1. calcium copper phosphide (Ca2CuP) [Amm2]: ML-DFT-r2SCAN unscreened plasma frequency 1.22 eV